Surrogate-model predictions

Q: What does estimated HSE06 give for the Ni-on-Al substitution and W at a site normally held by Al side by side in theta-Al2O3 (remark: shallow levels aren't counted)?
A: The location of ε(+1/0) above the valence band edge is 3.24 eV.